Formula & Symmetry & Case & Theory & Remark & Result \\
\hline
Ba2ZrS4(001) [I4/mmm]/CaCO3(0001) [R-3c] heterostructure, coincidence cell 2 & - & - & ML-r2SCAN+rVV10 with HSE06 band edges & - & valence offset (film less substrate) 2.01 eV \\
LiMg3Ti5Ta3O21 & Cmc2_1 & (1 1 0) face & ML-DFT-r2SCAN & - & surface energy 1.05 J/m² \\
Ge3SiTe5 & I4/mcm & (1 1 2) face & ML-DFT-r2SCAN & - & adsorption energy of OH by r2SCAN -0.39 eV \\
Sr3P2O8 & I4_1/a & (2 1 0) face & ML-DFT-r2SCAN & - & ionization potential 6.06 eV \\
In0.4375Al0.4375Ga0.125P0.625Sb0.375/In0.4375Al0.5625As on MgS0.75Te0.25(001) & - & - & ML-HSE06 with spin–orbit coupling & this method failed a lab check & hole barrier from the first layer into the second 0.40 eV \\
amorphous Ga–Sb–Se (12 at.% Ga, 11 at.% Sb and 77 at.% Se) & - & - & ML-r2SCAN+D3 & a learned potential made the glass & formation energy -0.16 eV/atom \\
ZrCr2 on ZnO(10-10) & - & - & ML-DFT-r2SCAN & - & interface energy -1.64 J/m² \\
CaCdS2 & P4/mmm & - & ML-DFT-HSE06 & - & electronic permittivity 5.95 \\
Zn2InGaO5 & P63/mmc & - & ML-G0W0 with spin-orbit coupling & - & estimated band gap 3.51 eV \\
MoSn15C16Si31As & P1 & (111) surface & ML-DFT-r2SCAN & - & surface energy 1.21 J/m² \\
amorphous Si62Sr31Ta7 oxynitride with 18% N & - & - & ML-DFT-r2SCAN & a learned potential made the glass & formation energy -2.70 eV/atom \\
amorphous Ge–Se–S (29 at.% Ge, 18 at.% Se and 53 at.% S) & - & - & ML-r2SCAN+D3 & a learned potential made the glass & formation energy -0.21 eV/atom \\
amorphous Ta72B18Zr10 & - & - & ML-DFT-r2SCAN & a learned potential made the glass & formation energy -0.02 eV/atom \\
La2Pt2Cu & C2/m & - & ML-DFT-r2SCAN & - & shear modulus 21.2 GPa \\
Sc on 6H-SiC(0001) & - & - & ML-r2SCAN with HSE06 band edges & this method failed a lab check & electron barrier 1.10 eV \\
Zn2Ti3O8 & P4332 & Rh on Ti's site & an ML model of the study of a defect (r2SCAN, against HSE06's band edges) & further charges may be stable & defect's formation energy in mid-gap, under the growth that favours it 0.81 eV \\
MgZrO3 (magnesium zirconate) & R3c & - & ML-PBE0 & - & estimated band gap 7.24 eV \\
AgOsH2Cl8 & P-1 & - & ML-r2SCAN+rVV10 & - & hole mass 2.96 m_e \\
TaC(100)/monolayer GaS & - & - & ML-r2SCAN+rVV10 & - & unrelaxed work of separation 0.70 J/m² \\
ZrSn3O8 & P2 & (010) surface & ML-r2SCAN+rVV10 & - & surface energy 1.73 J/m² \\
Ca2PtIn & P4/mmm & - & ML-DFT-r2SCAN & - & formation energy -0.74 eV per atom \\
Cu(BF4)F2 & C2/m & (11-1) surface & ML-r2SCAN+rVV10 & - & ionization potential 9.71 eV \\
CeH2CP2O6 & C2/m & - & ML-r2SCAN+U & - & hole mass 4.0 m_e \\
TaN(11-20) [P-62m] on Ho2O2Se(0001) [P-3m1] & - & - & ML-r2SCAN+rVV10 with HSE06 band edges & this method failed a lab check; 4f levels left out & electron barrier 2.18 eV \\
CaHfWO6 & P-31c & - & ML-DFT-r2SCAN & - & shear modulus 54 GPa \\
In4SbAs3 & P-43m & indium diffusing interstitially, path: the easiest & ML-r2SCAN+rVV10 on a learned potential's paths & - & migration barrier 0.63 eV \\
tin in cobalt at 900 K & - & - & ML-DFT-r2SCAN & - & free energy of segregation to grain boundaries -0.63 eV \\
ZrRhP & Pnma & - & ML-DFT-r2SCAN & - & mean linear thermal expansion at 300 K 8.5 ppm/K \\
SrCaAu4F16 & I4_1/acd & - & ML-DFT-HSE06 & - & electronic permittivity 2.41 \\
GaVO4 (gallium vanadate) & I4_1/a & (1 1 4) face & ML-DFT-r2SCAN & - & ionization potential 8.03 eV \\
NpRu6Al5 & C2/m & - & ML-DFT-PBEsol & - & bulk modulus 210 GPa \\
amorphous Si48Ca44Zn8 oxide & - & - & ML-r2SCAN+rVV10 & a learned potential made the glass & Young's modulus 73 GPa \\